Learned estimates of DFT results for known or invented materials.

When largely disordered AlCd on amorphous ZrO2 is calculated with ML-r2SCAN meta-GGA (remark: a learned potential made the glass; this method failed a lab check), the eWF is 3.59 eV.
We ran ML-r2SCAN meta-GGA on LuCd/ZrO2, with 4.5 interfacial O atoms per nm² (remark: a learned potential made the glass; this method failed a lab check) and found that its eWF is 3.48 eV.
When Pt3Ba on amorphous HfO2 with 7 O/nm² between them is calculated with ML-r2SCAN meta-GGA (remark: a learned potential made the glass; this method failed a lab check), the eWF is 4.77 eV.
When V3Hf/ZrO2 is calculated with ML-r2SCAN meta-GGA (remark: a learned potential made the glass; this method failed a lab check), the eWF is 3.79 eV.
We ran ML-r2SCAN meta-GGA on Pt3Ga/HfO2 (remark: a learned potential made the glass; this method failed a lab check) and found that its eWF is 4.76 eV.
When crystalline Cr3Ir/ZrO2 is calculated with ML-r2SCAN meta-GGA (remark: a learned potential made the glass; this method failed a lab check), the eWF is 4.22 eV.
We ran ML-r2SCAN meta-GGA on Lu3Hf/HfO2 (remark: a learned potential made the glass; this method failed a lab check) and found that its eWF is 3.33 eV.
When Hf3Ba/Al2O3 is calculated with ML-r2SCAN meta-GGA (remark: a learned potential made the glass; this method failed a lab check), the eWF is 3.24 eV.
When RuW on amorphous HfSiO4 with 2 O/nm² between them is calculated with ML-r2SCAN meta-GGA (remark: a learned potential made the glass; this method failed a lab check), the eWF is 4.62 eV.
When Os3Au/HfO2 is calculated with ML-r2SCAN meta-GGA (remark: a learned potential made the glass; this method failed a lab check), the eWF is 4.55 eV.
We ran ML-r2SCAN meta-GGA on crystalline Ta3AlN4 on amorphous SiO2 (remark: a learned potential made the glass; this method failed a lab check) and found that its eWF is 4.06 eV.
We ran ML-r2SCAN meta-GGA on IrCu/ZrO2 (remark: a learned potential made the glass; this method failed a lab check) and found that its eWF is 4.41 eV.